Machine-learning estimates (not calculations).

We ran ML-r²SCAN on the crystalline HfTi/a-Al2O3 interface (remark: a learned potential made the glass) and found that its unrelaxed work of separation is 4.25 J m-2.
When LaAg2InF8 (space group P2/m) is calculated with ML-HSE, the predicted VBM–CBM gap is 3.51 eV.
We ran ML-r2SCAN+rVV10 on amorphous Si54Al33Zr13 oxide (remark: a learned potential made the glass) and found that its density is 2.84 g/cc.
We ran ML-r2SCAN+rVV10 on Ni2GeS4 (space group Pnma) and found that its m_h is 1.60 m0.
When a (10-12)-oriented surface of LaAlTeO6 (space group P-31c) is calculated with ML-r2SCAN+rVV10, the surface energy σ is 1.35 J m-2.
We ran ML-r²SCAN on amorphous Zr14.9Si14.6W2.9O67.6 (remark: a learned potential made the glass) and found that its dielectric constant κ (static) is 10.3.
We ran ML-r²SCAN on Sc2AgZn6 (space group P6/mmm) and found that its plasma energy is 4.91 eV.
When the Zn0.3125Cd0.25Mg0.4375Se/Mg0.75Hg0.25Se heterojunction on InP(001) is calculated with ML-HSE06 + SOC (remark: this method failed a lab check), the barrier height for holes going from the first layer to the second layer is -0.03 eV.
When a (001)-oriented surface of In5Bi6 (space group Immm) is calculated with ML-r²SCAN, the vacuum work function is 4.10 eV.
We ran ML-r²SCAN on a (111)-oriented surface of CrIrSi2 (space group P2_1) and found that its vacuum work function is 4.76 eV.
When SrDy3Si4 (space group Pmmn) is calculated with ML-r²SCAN, the shear modulus is 56 GPa.
We ran ML-r2SCAN with HSE06 band edges on the La_{Na} defect in sodium tetraselenophosphate (Na3PSe4) (space group I-43m) (in the growth that favours it most) (remark: further charges may be stable) and found that its ΔH_f (E_F = E_VBM + E_g/2) is 1.61 eV.